Predictions of a model fitted to DFT for materials that may not exist.

- tetragonal As2MnPdSr (1 0 0) surface (I-4m2, no. 119): ML-r²SCAN surface formation energy 0.71 J m-2
- MnPt3O6 (Cmmm), (151) surface: ML-r2SCAN+U surface formation energy 1.49 J m-2
- SmSnO4 (P2/c), (011) surface: ML-r²SCAN surface formation energy 1.10 J m-2
- monoclinic CuGa2Ni (1 0 -2) surface (P21, no. 4): ML-r2SCAN+rVV10 surface formation energy 1.47 J m-2